# ML estimates for materials that may not exist (not calculations)

Within ML-r2SCAN with HSE06 band edges, a P atom occupying a S lattice site (PS) in indium sulfide In₂S₃ in I4₁/amd (remark: further charges may be stable) is found to have an acceptor ionization energy (0/-) of 0.61 eV. A Mg atom occupying a Ga lattice site (MgGa) in ordered GaAs₀.₅P₀.₅ in R3m was studied in ML-r2SCAN with HSE06 band edges (remark: further charges may be stable), where its acceptor ionization energy (0/-) equals 0.03 eV. A C atom occupying an O lattice site (CO) in copper rhodium oxide CuRhO₂ in R3̄m was studied in ML-DFT-HSE06 (remark: further charges may be stable), where its acceptor ionization energy (0/-) equals 1.10 eV. Within ML-r2SCAN with HSE06 band edges, a Li vacancy defect (VLi) in ordered LiBaSb₀.₅As₀.₅ in P6̄m2 (remark: further charges may be stable) is found to have an acceptor ionization energy (0/-) of 0.01 eV. A N atom occupying a Se lattice site (NSe) in AsGeSe in C2/m was studied in ML-DFT-HSE06 (remark: further charges may be stable), where its acceptor ionization energy (0/-) equals 0.34 eV. Within ML-r2SCAN with HSE06 band edges, an Al atom occupying a Ti lattice site (AlTi) in GeO₈Ti₃ in C222 (remark: further charges may be stable) is found to have an acceptor ionization energy (0/-) of 0.91 eV. A N atom occupying an O lattice site (NO) in ordered Ba₀.₇₅Sr₀.₂₅O in Cmmm was studied in ML-DFT-HSE06 (remark: further charges may be stable), where its acceptor ionization energy (0/-) equals 2.09 eV. Within ML-r2SCAN with HSE06 band edges, As on Yb's site in YbSiAs2 in I-42d (remark: further charges may be stable) is found to have an acceptor ionization energy (0/-) of 0.57 eV. Within ML-r2SCAN with HSE06 band edges, interstitial O in Ba2PrOsO6 in C2/m (remark: further charges may be stable; 4f levels left out) is found to have an acceptor ionization energy (0/-) of 1.29 eV. Within ML-r2SCAN with HSE06 band edges, a Ca atom occupying a Rb lattice site (CaRb) in AuPoRb in Pmma (remark: further charges may be stable) is found to have an acceptor ionization energy (0/-) of 1.47 eV. A N atom occupying a Te lattice site (NTe) in beryllium telluride BeTe in P6₃mc was studied in ML-r2SCAN with HSE06 band edges (remark: further charges may be stable), where its acceptor ionization energy (0/-) equals 0.10 eV. Within ML-DFT-HSE06, a Fe atom occupying a Hf lattice site (FeHf) in Hf₂N₂O in P1 (remark: further charges may be stable) is found to have an acceptor ionization energy (0/-) of 0.34 eV. Within ML-r2SCAN with HSE06 band edges, a N atom occupying a S lattice site (NS) in wurtzite-stannite Cu₂S₄SiZn (remark: further charges may be stable) is found to have an acceptor ionization energy (0/-) of 0.68 eV. A Li atom occupying a Ca lattice site (LiCa) in calcium silver scandium sulfide CaAgScS₃ in P2₁/m was studied in ML-DFT-HSE06 (remark: further charges may be stable), where its acceptor ionization energy (0/-) equals 0.03 eV. Within ML-DFT-HSE06, a B vacancy defect (VB) in AlB₃O₆ in Ibam (remark: further charges may be stable) is found to have an acceptor ionization energy (0/-) of 2.03 eV. A N interstitial (Nᵢ) in barium tantalum nitride Ba₂TaN₃ in C2/c was studied in ML-DFT-HSE06 (remark: further charges may be stable), where its acceptor ionization energy (0/-) equals 1.96 eV.